Formula; Symmetry; Case; Functional; Remark; Result
Ir(001) on Ti-ended CaTiO3(010) (orthorhombic perovskite structure); -; -; ML-r2SCAN+rVV10 with HSE06 band edges; -; electron barrier 0.9 eV
trigonal C2Zn2Zr; P-3m1, No. 164; -; ML-r2SCAN+rVV10; -; energy of formation -0.2 eV per atom
monoclinic RbTe8Y5; C2/m, No. 12; -; ML-r2SCAN+rVV10; -; shear modulus 16 GPa
InxGa1−xAs (x = 0.25)/In0.0625Al0.625Ga0.3125As0.6875Sb0.3125 heterojunction on GaAs(001); -; -; ML-HSE06+SOC; this method failed a lab check; electron barrier from the first layer into the second 0.5 eV
1L-TiS3 supported on Cd(10-10); -; -; ML-r2SCAN+rVV10; -; unrelaxed work of separation 0.5 J/m²
monoclinic Ba6I3RhS2; C2/m, No. 12; (010) facet; ML-r2SCAN+rVV10; -; surface energy 0.4 J/m²
bcc Mo; -; dilute Hf dopant; ML-r2SCAN meta-GGA; -; heat of solution from its element -0.5 eV
rhombohedral Al2AmBa4O11Pb; R3m, No. 160; -; ML-r2SCAN meta-GGA; -; electronic permittivity by r2SCAN 4.6